# Machine-learning estimates for materials that may not exist (not calculations)

We ran ML-r2SCAN with HSE06 band edges on a Pd2Ga/GaAs(100) stack (remark: this method failed a lab check) and found that its n-type Schottky barrier is 0.8 eV.
We ran ML-r2SCAN on tetragonal Au2 La1 Sb2 (I4/mmm, No. 139) and found that its plasma energy is 4.7 eV.